Machine-learning estimates, not calculations

* orthorhombic Ag3Sn (001)/cubic Sc3InN (100): estimated r2SCAN+rVV10 work of separation 2.08 J m-2